Output of a DFT surrogate for real and hypothetical materials (not calculations):

Cmc21 Si2N2O(110) on Immm Na2PtO2(001) | ML-r²SCAN+rVV10 with HSE06 band edges | barrier height for holes going from the film to the substrate: -1.25 eV
(010)-oriented C11H11IN2O2 surface in P-1, from the bulk band edges | ML-r²SCAN | ionisation energy: 5.35 eV
a-Te0.75Nb0.13Ga0.12O2.005 | ML-r²SCAN+rVV10 (remark: a learned potential made the glass) | Young modulus: 51.0 GPa
Co3Hf/SiO2 interface | ML-r²SCAN (remark: a learned potential made the glass; this method failed a lab check) | metal gate effective work function: 3.99 eV
(110)-oriented Ba3Sb2O surface in Pbam | ML-r²SCAN+rVV10 | surface energy σ: 0.66 J/m^2
NbBi/Al2O3 interface | ML-r²SCAN (remark: a learned potential made the glass; this method failed a lab check) | metal gate effective work function: 4.38 eV
RhOs2 in Fd-3m, Os–Rh antisite pair, charge: 0 | ML-r²SCAN | site-exchange energy for two neighboring atoms: 0.23 eV
YW/ZrO2 interface | ML-r²SCAN (remark: a learned potential made the glass) | rigid work of separation: 3.95 J/m^2